| Crystal | Symmetry | System | Method | Remark | Result |
|---|---|---|---|---|---|
| monolayer h-BN on Ru(10-11) | - | - | ML-r²SCAN+rVV10 with HSE06 band edges | this method failed a lab check | electron barrier 2.4 eV |
| AgScP2Se6 | P-31c | Cl(Se) center | ML-HSE06 | further charges may be stable | transition level above valence band (+1/0) 0.9 eV |
| PbZr0.25Ti0.75O3/Sr0.5Pb0.5HfO3 on Ba0.5Sr0.5ZrO3(001) | - | - | an ML model of a dielectric-dependent hybrid + SOC | this method failed a lab check | electron barrier from the first layer into the second 1.7 eV |
| InBO3 | R-3c | N on O's site | ML-HSE06 | further charges may be stable | transition level above valence band (0/-1) 2.8 eV |
| ordered K1.25Li0.75MoO4 | P1 | Li(i) center, in the growth that favours it most | ML-r²SCAN with HSE06 band edges | further charges may be stable | formation energy with Fermi level in mid gap -0.5 eV |
| MgZrNi3 | Cmcm | (130) surface | ML-r²SCAN | - | work function 4.0 eV |
| ordered Cd0.8Hg0.2S | I-4 | In(Cd) center, in the growth that favours it most | ML-r²SCAN with HSE06 band edges | further charges may be stable | formation energy with Fermi level in mid gap -0.4 eV |
| beta-LaS2(201) surface | - | from the bulk band edges | ML-r²SCAN | - | ionization energy 4.7 eV |
| KTa0.5Sb0.5O3/AgTa0.25Nb0.75O3 on PbSnO3(001) | - | - | an ML model of a dielectric-dependent hybrid + SOC | this method failed a lab check | electron barrier from the first layer into the second -1.2 eV |
| NaSbS2 | R3 | - | ML-r²SCAN+D4 | - | bulk modulus 21 GPa |
| Mn10Sn3Ru5C2 | Fm-3m | - | ML-r²SCAN | - | shear modulus 75 GPa |
| ML PtSe2 contacted by VS2 | - | - | ML-r²SCAN+rVV10 with HSE06 band edges | this method failed a lab check | electron barrier 1.2 eV |
| Cs2Bi3 | Immm | Bi diffusing interstitially, path: the easiest | ML-r²SCAN+rVV10 on a learned potential's paths | - | migration barrier 0.2 eV |
| InGaAs (43.75% In)/Mg0.3125Zn0.6875S0.6875Te0.3125 heterostructure, (001) orientation, at the in-plane lattice constant of GaAs | - | - | ML-HSE06 + SOC | this method failed a lab check | hole barrier from the first layer into the second 0.8 eV |
| C7H8BrNO2S | P21/c | - | ML-GW (G0W0@r²SCAN) | - | estimated band gap 6.0 eV |
| LaCaAg | P21/c | - | ML-r²SCAN | - | shear modulus 12 GPa |
| amorphous Ge21Ga15Se64 | - | - | an ML model of a learned potential | - | density 4.3 g/cm³ |
| LiFePtO4 | Imma | - | ML-r²SCAN+U, with HSE06's ε∞ | - | static dielectric constant 11 |
| PbHfO3/KTaO3 heterostructure, (001) orientation, at the in-plane lattice constant of SrTiO3 | - | - | an ML model of a dielectric-dependent hybrid + SOC | this method failed a lab check | hole barrier from the first layer into the second 1.1 eV |
| ML HfS2 contacted by NbSe2 | - | - | ML-r²SCAN+rVV10 | - | unrelaxed work of separation 0.3 J/m² |
| a-Fe54Cr20B26 | - | - | ML-r²SCAN | a learned potential made the glass; the modulus is about 15% above a fully relaxed glass's | Young's modulus 182 GPa |
| Ti2Co2Sn | Cmmm | - | ML-r²SCAN | - | bulk modulus 131 GPa |
| NaEuPS4 | P21/m | neutral Eu vacancy, Eu-rich | ML-r²SCAN | - | formation energy 4.2 eV |
| La impurity in W at T = 450 K | - | - | ML-r²SCAN | - | free energy of segregation to grain boundaries -2.7 eV |
| ML WSSe (Se side down) contacted by Zn(10-10) | - | - | ML-r²SCAN+rVV10 | - | unrelaxed work of separation 0.4 J/m² |
| non-crystalline Ga5Sb6Se89 | - | - | ML-r²SCAN+rVV10 | a learned potential made the glass | density 4.4 g/cm³ |
| Sr4SiO6 | Cmcm | - | ML-r²SCAN+rVV10 | - | shear modulus 50 GPa |
| ML ZrSe3 contacted by Bi(0001) | - | - | ML-r²SCAN+rVV10 | - | unrelaxed work of separation 0.5 J/m² |
| SrInBi(211) surface | P4/nmm | - | ML-r²SCAN+rVV10 | - | surface energy 0.5 J/m2 |
| Pd(111) on Si3N4(10−10) (α-silicon nitride structure) | - | - | ML-r²SCAN+rVV10 with HSE06 band edges | - | electron barrier 4.4 eV |
| Re(0001) on Mo-ended SrMoO3(001) (cubic perovskite structure) | - | - | ML-r²SCAN+rVV10 | this method failed a lab check | work of separation 2.9 J/m² |
| non-crystalline Hf0.64Ba0.36O0.704N0.624 | - | - | ML-r²SCAN+rVV10 | a learned potential made the glass | formation energy -2.5 eV/atom |